Surrogate-model predictions

Al3Sc(111) on TiB(101) (FeB structure) was studied in ML-r2SCAN+rVV10 (remark: this method has passed no lab check, and failed one on pairs that react), where its ideal work of separation (W_sep) equals 3.29 J m-2.
I41/amd Sn(110) on Pm-3m TaIr3(111) was studied in ML-r2SCAN+rVV10, where its separation work equals 2.97 J m-2.
Within ML-r2SCAN+rVV10, Fm-3m Pd(110) on R-3m RbLaS2(0001) (remark: this method failed a lab check: work of separation) is found to have a separation work of 0.35 J m-2.
Within ML-r2SCAN+rVV10, tetragonal Ti5Se4 (110)/cubic MgPd (110) is found to have a separation work of 1.26 J m-2.
Within ML-r2SCAN+rVV10, tetragonal MoSi2 (101)/hexagonal SrAs (10-10) (remark: this method failed a lab check: work of separation) is found to have a separation work of 1.88 J m-2.
Within ML-r2SCAN+rVV10, rhombohedral PdCoO2 (01-15)/hexagonal Hf5Al3N (0001) is found to have a separation work of 4.34 J m-2.
Within ML-r2SCAN+rVV10, the interface between La (111) and corundum-type Al2O3 (11−20) (remark: this method failed a lab check: a work of adhesion's change between two substrates) is found to have an ideal work of separation (W_sep) of 1.62 J m-2.
Within ML-r2SCAN+rVV10, monoclinic Hf2Te (100)/cubic PrB6 (111) is found to have a separation work of 1.55 J m-2.
Within ML-r2SCAN+rVV10, cubic HfRu (110)/tetragonal SnO2 (110) (remark: this method failed a lab check: work of separation) is found to have a separation work of 3.07 J m-2.
Within ML-r2SCAN+rVV10, Pnma SrCaSi(100) on I4/mmm Ca4Sb2O(001) is found to have a separation work of 0.89 J m-2.
monoclinic Nb2Se (001)/cubic HfO2 (111) was studied in ML-r2SCAN+rVV10 (remark: this method failed a lab check: work of separation), where its separation work equals 0.87 J m-2.
orthorhombic Cu2SnTe3 (010)/monoclinic HfS3 (001) was studied in ML-r2SCAN+rVV10 (remark: this method failed a lab check: work of separation), where its separation work equals 0.23 J m-2.
Within ML-r2SCAN+rVV10, monoclinic MoO2 (100)/cubic Rh2P (110) is found to have a separation work of 1.48 J m-2.
orthorhombic HfSi2 (001)/hexagonal SrAg5 (10-10) was studied in ML-r2SCAN+rVV10, where its separation work equals 1.85 J m-2.
Within ML-r2SCAN+rVV10, the interface between TiAl (101) and B-terminated MgB2 (0001) (remark: this method has passed no lab check, and failed one on pairs that react) is found to have an ideal work of separation (W_sep) of 5.44 J m-2.
cubic TmIn3 (110)/cubic Mo (110) was studied in ML-r2SCAN+rVV10, where its separation work equals 3.11 J m-2.
Within ML-r2SCAN+rVV10, cubic Th (100)/orthorhombic NbB (001) is found to have a separation work of 3.22 J m-2.
Within ML-r2SCAN+rVV10, orthorhombic Cs2S3 (110)/monoclinic PrNbO4 (22-1) is found to have a separation work of 0.56 J m-2.
hexagonal Cr2AlC (0001)/rhombohedral ZnGeO3 (0001) was studied in ML-r2SCAN+rVV10 (remark: this method failed a lab check: work of separation), where its separation work equals 2.42 J m-2.
tetragonal MnPt (110)/orthorhombic FeB (110) was studied in ML-r2SCAN+rVV10, where its separation work equals 3.47 J m-2.
Within ML-r2SCAN+rVV10, Pm-3m YPt3(100) on C2/m Sr2Ru3O10(10-1) is found to have a separation work of 3.59 J m-2.
Within ML-r2SCAN+rVV10, hexagonal Hf (0001)/hexagonal CuScO2 (11-20) (remark: this method failed a lab check: work of separation) is found to have a separation work of 2.52 J m-2.
Within ML-r2SCAN+rVV10, cubic Rb2S (110)/cubic Cu3TaSe4 (110) is found to have a separation work of 1.15 J m-2.
Fddd Ag2SeO4(001) on C2/c Al2Ge2O7(11-1) was studied in ML-r2SCAN+rVV10, where its separation work equals 1.07 J m-2.